Machine-learning estimates, not calculations

Task: estimate the estimated r2SCAN+rVV10 result for I4/mcm Nb5Si3(110) on Aea2 Si2CN4(100) (remark: this method failed a lab check: work of separation).
Answer: ideal work of separation (W$_{sep}$) 2.43 J m⁻²

Task: estimate the estimated r2SCAN+rVV10 result for tetragonal Zr$_{2}$Si(001) deposited on tetragonal BaHfN$_{2}$(001) (remark: this method failed a lab check: work of separation).
Answer: ideal work of separation (W$_{sep}$) 0.94 J m⁻²

Task: estimate the estimated r2SCAN+rVV10 result for hcp Er(0001) deposited on zinc-blende ZnTe(110) (remark: this method failed a lab check: work of separation).
Answer: ideal work of separation (W$_{sep}$) 1.86 J m⁻²

Q: What does estimated r2SCAN+rVV10 give for B2 ErMg(100) deposited on α-Pt$_{2}$Si(101)?
A: The ideal work of separation (W$_{sep}$) is 3.89 J m⁻².

Q: What does estimated r2SCAN+rVV10 give for body-centered tetragonal In(101) deposited on zinc-blende ZnTe(111)B (remark: this method failed a lab check: work of separation)?
A: The ideal work of separation (W$_{sep}$) is 0.7 J m⁻².

Q: What does estimated r2SCAN+rVV10 give for cubic ScAl$_{3}$(110) deposited on β-Mo$_{2}$N(001)?
A: The ideal work of separation (W$_{sep}$) is 3.33 J m⁻².

Task: estimate the estimated r2SCAN+rVV10 result for hexagonal LiPd(0001) deposited on cubic LaCd(100).
Answer: ideal work of separation (W$_{sep}$) 3.33 J m⁻²

Q: What does estimated r2SCAN+rVV10 give for TiSi$_{2}$(010) [Fddd] deposited on hexagonal Sr(0001)?
A: The ideal work of separation (W$_{sep}$) is 1.86 J m⁻².

Task: estimate the estimated r2SCAN+rVV10 result for a film of P4/mmm K2PtCl4 (001) on F-43m BeS (100).
Answer: ideal work of separation (W$_{sep}$) 0.55 J m⁻²

Task: estimate the estimated r2SCAN+rVV10 result for tetragonal Cr$_{5}$B$_{3}$(001) deposited on cubic BaSe(100) (remark: this method failed a lab check: work of separation).
Answer: ideal work of separation (W$_{sep}$) 1.59 J m⁻²

Task: estimate the estimated r2SCAN+rVV10 result for tetragonal YSi$_{2}$(103) deposited on tetragonal FePt(001).
Answer: ideal work of separation (W$_{sep}$) 4.96 J m⁻²

Task: estimate the estimated r2SCAN+rVV10 result for Pm-3m TbHg(111) on Fm-3m NaI(110) (remark: this method failed a lab check: work of separation).
Answer: ideal work of separation (W$_{sep}$) 0.67 J m⁻²